Surrogate-model predictions

| Formula | Functional | Remark | Work of separation [J/m^2] |
|---|---|---|---|
| orthorhombic Na3AgO2 (001) with a cubic PdCu3 (100) overlayer | ML-predicted r²SCAN+rVV10 | this method failed a lab check: work of separation | 0.95 |
| tetragonal CuAl2 (211) with a C49 ZrSi2 (010) overlayer | ML-predicted r²SCAN+rVV10 | - | 3.13 |
| hexagonal MoSe2 (0001) with a tetragonal CuInSe2 (101) overlayer | ML-predicted r²SCAN+rVV10 | - | 0.22 |
| Pm-3m ScPt3(111) on P-6m2 WC(10-10) | ML-predicted r²SCAN+rVV10 | - | 3.98 |